Estimated by a model fitted to DFT

AgBr (100) (Fm-3m) with a BiOCl (001) (P4/nmm) overlayer; ML-estimated r2SCAN+rVV10; work of interfacial separation: 0.52 J m-2
P63/mmc Tm(0001) on P-31m Ta2N(11-2-1); ML-estimated r2SCAN+rVV10; work of interfacial separation: 3.52 J m-2
Ba<sub>2</sub>NF (0001) (R-3m) with a Sm<sub>2</sub>O<sub>2</sub>Te (101) (I4/mmm) overlayer; ML-estimated r2SCAN+rVV10; work of interfacial separation: 0.83 J m-2
Fm-3m Na2S(111) on F-43m BeTe(110); ML-estimated r2SCAN+rVV10; work of interfacial separation: 0.25 J m-2
ZnSnP<sub>2</sub> (110) (I-42d) with a MgTe<sub>2</sub> (110) (Pa-3) overlayer; ML-estimated r2SCAN+rVV10; work of interfacial separation: 0.85 J m-2
P-4m2 InGaSb2(100) [zincblende (110)] on P63/mmc LiO(10-12); ML-estimated r2SCAN+rVV10; work of interfacial separation: 0.99 J m-2
GeS (100) (Pnma) with an IrGe (011) (Pnma) overlayer; ML-estimated r2SCAN+rVV10 (remark: this method failed a lab check: work of separation); work of interfacial separation: 1.14 J m-2
F-43m InP(100) on C2/c Li3TaO4(001); ML-estimated r2SCAN+rVV10; work of interfacial separation: 0.91 J m-2
NiAl (111) (Pm-3m) with a NbSi<sub>2</sub> (0001) (P6<sub>2</sub>22) overlayer; ML-estimated r2SCAN+rVV10; work of interfacial separation: 3.98 J m-2
C2/m Ca3V2O8(100) on Pmc21 InGaN2(110) [wurtzite (10-10)]; ML-estimated r2SCAN+rVV10; work of interfacial separation: 1.84 J m-2
SrBi<sub>2</sub>Ta<sub>2</sub>O<sub>9</sub> (100) (Cmc2<sub>1</sub>) with a Bi<sub>2</sub>GeO<sub>5</sub> (100) (Cmc2<sub>1</sub>) overlayer; ML-estimated r2SCAN+rVV10; work of interfacial separation: 2.33 J m-2
Zr (10-10) (P6<sub>3</sub>/mmc) with a ZrH<sub>2</sub> (112) (I4/mmm) overlayer; ML-estimated r2SCAN+rVV10; work of interfacial separation: 3.48 J m-2